Estimates, from a fitted model

ML-estimated average volume per atom [Å³]
Rb6Se2ClO8F: 21
CsLuCoSeS2: 26
Sn6H14WN2Cl5O2: 15.8
NaPSe: 24
Ca2Pd: 28
Re2SnO6: 11.2
Rb2KEuCl6 (Fm-3m): 34
Na6Sr3Ta2O11: 13.7
KGaHP3O10: 12.6
Ni4Sn13Sr3: 23
KB3O5 (Pna21): 11.9
CdSe0.59S0.41: 27
Li3SiF7: 10.4
HoCrBrO5: 16.3
YAl4Cu3O12: 9.0
Ho2Ti4O11: 11.6